# A fitted model's guesses for known or invented materials (not first-principles results)

ML-r2SCAN+rVV10 run on SeGaAs (Pnma) finished: average speed of sound = 2.1 km s⁻¹